At the ML-HSE06 + spin-orbit coupling level, Mg0.3125Zn0.6875O/Mg0.1875Cd0.25Zn0.5625O on AlN(0001) (remark: this method failed a lab check) shows a ΔEv (first layer relative to the second layer) of -0.20 eV. At the ML-DFT (r2SCAN) level, Ag1 La3 in Pm-3m shows a ΔEf of -0.07 eV per atom. According to ML-r2SCAN+rVV10, Cr1 Ga1 S4 in Imma has a ΔEf of -0.62 eV per atom. According to ML-r2SCAN with HSE06 band edges, N on O's site in Ca5Ga6O14 in Cmc21 (remark: further charges may be stable) has a (0/-) level relative to the valence band maximum of 2.57 eV. At the ML-DFT (r2SCAN) level, a neutral zirconium vacancy in Mn1 Zr8 in I4/mmm (Zr-rich conditions) shows a formation enthalpy of 1.81 eV. According to ML-DFT (r2SCAN), an isolated Ni impurity in Au has a ΔH_sol (elemental solute reference) of 0.54 eV. According to ML-r2SCAN with HSE06 band edges, the interface between AgZn and InAlAs2(001) (remark: this method failed a lab check) has an n-type SBH of 0.68 eV. At the ML-DFT (r2SCAN) level, Ba1 H1 O2 Y1 in Imma shows a high-frequency dielectric constant ε∞ (r2SCAN) of 4.05. At the ML-r2SCAN+rVV10 with HSE06 band edges level, Ta2N(0001)/Ba4Ta2O9(0001) (remark: this method failed a lab check) shows an n-type SBH of 3.34 eV. According to ML-r2SCAN+U, Ni1 O6 Pd3 in Pna21 has an estimated band gap of 0.30 eV. According to ML-r2SCAN+U, Ca5TaCoW6O20 in P-1 has a bulk modulus B0 of 153 GPa. According to ML-hybrid DFT (HSE06), the O6 Si1 Y2 Zn1 (190) surface in Cmmm (from the bulk band edges) has a VBM depth below vacuum of 6.80 eV. At the ML-DFT (r2SCAN) level, B4 Ir5 Sr2 in Fmmm shows a ħω_p of 3.29 eV. At the ML-DFT (r2SCAN) level, the (10-10) surface of ZrIrSn in P-62m shows a work function Φ of 4.10 eV. According to ML-r2SCAN+rVV10, RuAl(110)/CoSi2(111) (remark: this method failed a lab check) has a work of separation (WoS) of 3.92 J/m2. At the ML-r2SCAN+rVV10 level, Ge3 Li5 Sb1 in Amm2 shows a ΔEf of -0.34 eV per atom. At the ML-DFT (r2SCAN) level, In6 Pt2 Ti3 Zn1 in R3 shows a bulk modulus B0 of 103 GPa. At the ML-r2SCAN+rVV10 level, hexagonal MoS2(0001) with a Ba2Bi2O5(100) overlayer (remark: this method failed a lab check) shows a work of interfacial separation of 0.29 J/m2. At the ML-hybrid DFT (HSE06) level, Ni8BiGa11O24Se2 in P-4 shows a ΔEf of -1.58 eV per atom. At the ML-r2SCAN+rVV10 with HSE06 band edges level, ZrH2(101)/V2MoO8(010) (remark: this method failed a lab check) shows an n-type SBH of -0.15 eV. At the ML-r2SCAN with HSE06 band edges level, aluminum on the zirconium site in Ga2 Se5 Zr1 in Pnma (remark: further charges may be stable) shows a (0/-) level relative to the valence band maximum of 0.43 eV. According to ML-r2SCAN+rVV10, Al3Ga3P2Se6 in P-1 (remark: without LO-TO splitting) has a highest Γ-point phonon frequency of 460 1/cm. At the ML-DFT (r2SCAN) level, the (101) surface of FeAg2 in Fddd shows a work function Φ of 4.33 eV. According to ML-r2SCAN+rVV10, TaAs(001) with a NiSi2(111) overlayer (remark: this method failed a lab check) has a work of interfacial separation of 3.91 J/m2.